Estimates for ideal, clean interfaces

Crystal & Theory & Remark & Ideal work of separation [J/m²] \\
\hline
Pm-3m YMg(110) on R-3m NaTmS2(10-14) & surrogate r2SCAN+rVV10 & this method failed a lab check: work of separation & 1.45 \\